- Y4C2B [Cmcm, #63]: ML-DFT (r2SCAN) free-carrier plasma frequency 1.89 eV
- PrZn4Al8 [I4/mmm, #139]: ML-DFT (r2SCAN) free-carrier plasma frequency 5.80 eV
- TaIr5 [Cmmm, #65]: ML-DFT (r2SCAN) Drude plasma frequency calculated with r2SCAN 5.43 eV
- Ba2PtSbN [P4/mmm, #123]: ML-DFT (r2SCAN) free-carrier plasma frequency 4.32 eV
- Ba2AlZrZn5 [I422, #97]: ML-r2SCAN+rVV10 free-carrier plasma frequency 2.89 eV
- ScNiBi4 [C2/m, #12]: ML-DFT (r2SCAN) free-carrier plasma frequency 4.12 eV
- WCr4As4 [I4/m]: ML-r2SCAN, from the Fermi surface mean intraband plasma frequency 2.05 eV
- La12TaSi5 [Immm, #71]: ML-DFT (r2SCAN) free-carrier plasma frequency 1.54 eV
- Ti6ZrSb [Amm2, #38]: ML-DFT (r2SCAN) free-carrier plasma frequency 1.82 eV
- Cu8Ru2Si [C2/m, #12]: ML-DFT (r2SCAN) free-carrier plasma frequency 3.82 eV
- NbPdZn6 [Pmm2]: ML-DFT (r2SCAN) free-carrier plasma frequency 3.86 eV
- Cr4SrSe8 [R-3m, #166]: ML-DFT (r2SCAN) free-carrier plasma frequency 1.53 eV
- Ni3In [Pmma, #51]: ML-r2SCAN, from the Fermi surface mean intraband plasma frequency 3.83 eV
- Mg2Zn7Ga5Mo8 [R-3m, #166]: ML-DFT (r2SCAN) free-carrier plasma frequency 2.51 eV
- Zr2Ti2In [I4/mmm, #139]: ML-DFT (r2SCAN) free-carrier plasma frequency 2.84 eV
- LuV6S8 [P-3m1, #164]: ML-DFT (r2SCAN) free-carrier plasma frequency 1.09 eV